These notes report only estimates from a machine-learned model of what the named methods would give, not calculations or measurements. Some random noise has been added.

Here the segregation energy per dopant atom for an interstitial Mn atom where Rh meets Si(111) (remark: an idealized interface) is given by surrogate r2SCAN as about -3.2 eV.
With the surrogate r2SCAN functional, the segregation energy per dopant atom for an interface between a-Si0.7Ge0.3O2 and Si(001) containing an interstitial Au atom (remark: an idealized interface; a learned potential made the glass) works out to -2.0 eV.
The work of separation after relaxation for the interface between Bi(0001) and TaN-terminated tungsten carbide-type TaN(10-11) containing 2.0e14 Mg atoms per square centimetre (remark: not checked against measurements), according to surrogate r2SCAN, is 1.08 J/m2.
Turning to a nitrogen substitutional adjacent to molybdenum at an interstitial site in Si-I, the surrogate HSE06 association energy (energy released on pairing) for neutral pair from neutral constituents amounts to 1.93 eV.
We report the surrogate HSE06 binding energy (positive if they attract) (between neutral defects) for a carbon interstitial defect neighboring a sodium interstitial defect in wurtzite BeO (P6₃mc) as 4.8 eV.
For the vacancy-dopant cluster GeAlV in diamond cubic silicon (remark: all defects neutral), the surrogate HSE06 cumulative binding energy is about 1.9 eV.
In this work, the E_bind (neutral defects, positive if bound) for the complex formed by an interstitial Li atom and an interstitial Cr atom in θ-aluminum(III) oxide (C2/m) at the surrogate HSE06 level is 0.1 eV.
This section concerns the Ag_Si-Zr_Si associate in silicon-I, whose binding energy of the complex (positive if bound) for neutral defects in surrogate HSE06 is 1.62 eV.
In the case of a Cu interstitial neighboring Ce-site As in fluorite CeO2, the E_bind for neutral pair from neutral constituents (positive if bound) from surrogate HSE06 is 2.4 eV.
The value we adopt for the surrogate r2SCAN bulk-to-interface transfer energy (dopant energy at the best interface site minus that in the semiconductor) of the Ta_i defect at the boundary between Ge(111) and a film of PtSi (remark: an idealized interface) is -2.56 eV.
When N_i-Fe_i in AlN (aluminum nitride) is treated with surrogate HSE06, the binding energy (positive if they attract) (between neutral defects) is 3.7 eV.
The table lists the surrogate HSE06 binding energy for neutral pair from neutral constituents (positive = bound) for a substitutional Al impurity at the Si site adjacent to a substitutional Sc impurity at the Si site in zinc blende Si₀.₅Ge₀.₅ (ordered alloy phase) as 0.56 eV.
Q: What is the surrogate HSE06 E<sub>b</sub> (neutral pair from neutral constituents, > 0 is attractive) for a defect pair of a Cd atom occupying a Zn lattice site and a S interstitial defect (Cd<sub>Zn</sub>–S<sub>i</sub>) in InGaZnO<sub>4</sub> (P2/m, modeled as an ordered alloy)? A: 0.99 eV.
Turning to Sb(0001) on La2O3(0001) with C at an areal density of 7.5 nm^-2 between them (remark: not checked against measurements), the surrogate r2SCAN separation energy per unit area (after relaxation, impurity kept on the side that minimizes the energy) amounts to 0.4 J/m2.
Surrogate r2SCAN puts the interfacial segregation energy for a single In atom replacing Si where Sb meets SiGe(110) (remark: an idealized interface) at -0.97 eV.
Modelling a La substitutional paired with the Ag interstitial in diamond-cubic germanium with surrogate HSE06, one finds that the binding energy (positive if they attract) (between neutral defects) is about 2.1 eV.
Entry for the Nb(110)/Ta-terminated Ta2B(001) stack with 7.5 atoms of Mg per square nanometre between the layers (remark: not checked against measurements): surrogate r2SCAN work of separation (relaxed separated slabs minus the joined interface, per unit area, with the impurity on its preferred side) = 1.9 J/m2.
